Surrogate-model predictions:

| Crystal | Space group | System | Method | Remark | Result |
|---|---|---|---|---|---|
| ordered Hg0.5Zn0.5F2 (010) surface | #36 | from the bulk band edges | ML-hybrid DFT (HSE06) | - | ionisation energy 9.24 eV |
| NdRh2B2C (114) surface | #139 | - | ML-DFT (r2SCAN) | - | work function φ 3.79 eV |
| interface between Ag(001) and Si2N2O(110) (sinoite structure) | - | - | ML-r2SCAN+rVV10 with HSE06 band edges | - | ΦBn 4.24 eV |
| CsSmSe2 | R-3m | - | ML-r2SCAN+rVV10 | without LO-TO splitting | highest Γ-point phonon frequency 176 1/cm |
| Al2BiH (aluminum bismuth hydride) | #122 | C_i | an ML model of the study of a defect (r2SCAN+rVV10, against HSE06's band edges) | further charges may be stable | defect formation energy at mid-gap under the most favorable growth conditions 3.47 eV |
| SrCaGa3Ir | Cmmm | - | ML-DFT (r2SCAN) | - | predicted E_gap 0.00 eV |
| P63/mmc Zr2InN(0001) on P3121 GaPO4(0001) | - | - | ML-r2SCAN+rVV10 with HSE06 band edges | this method failed a lab check | ΦBn 1.36 eV |
| non-crystalline Sb11Ge14Se54Te21 | - | - | ML-r2SCAN+rVV10 | a learned potential made the glass | mass density (ρ) 4.82 g/cm3 |
| F-43m GaAs(111)B on P21/m TiS3(001) | - | - | ML-r2SCAN+rVV10 | this method failed a lab check | work of separation 0.44 J m⁻² |
| SnSiTe3 | #5 | temperature: 300 | ML-r2SCAN+rVV10 | - | isotropic average of the lattice thermal conductivity tensor at 300 K without isotopic disorder (phonon Boltzmann equation, r2SCAN meta-GGA) 0.66 W/mK |
| MoO(OH) | #87 | (100) surface plane | ML-DFT (r2SCAN) | - | specific surface energy 0.68 J m⁻² |
| KCd6ScTe8 (potassium cadmium scandium telluride) | #164 | - | ML-DFT (r2SCAN) | - | ΔHf -0.74 eV atom⁻¹ |
| Mg8Te7S | P-43m | - | ML-hybrid DFT (HSE06) | - | predicted E_gap 3.09 eV |
| P63/mmc Sm(0001) on R-3c GaBO3(10-11) | - | - | ML-r2SCAN+rVV10 with HSE06 band edges | this method failed a lab check; 4f levels left out | ΦBn 1.19 eV |
| La6In2CoI2Br2F11 | C2/m | - | ML-hybrid DFT (HSE06) | - | predicted E_gap 1.85 eV |
| Ru2PdGe (ruthenium palladium germanide) | #225 | (111) surface plane | ML-RPBE | - | energy of adsorption of CO (GGA-RPBE) -1.59 eV |